Estimated by a model fitted to DFT

At the ML-predicted r2SCAN+rVV10 level, Fm-3m ScB12(110) on P63/mmc Cr2AlC(0001) shows an interfacial work of separation of 5.1 J/m^2.

According to ML-predicted r2SCAN+rVV10, Sr(111) bonded to MgF$_2$(100) (remark: this method failed a lab check: a work of adhesion's change between two substrates) has an interfacial work of separation of 0.4 J/m^2.

According to ML-predicted r2SCAN+rVV10, Fddd TiSi2(001) on F-43m CdTe(111)B (remark: this method failed a lab check: work of separation) has an interfacial work of separation of 1.2 J/m^2.

At the ML-predicted r2SCAN+rVV10 level, BaTiF$_6$(11-20) [R-3m] with a CdSe(10-10) [P6$_3$mc] overlayer shows an interfacial work of separation of 0.3 J/m^2.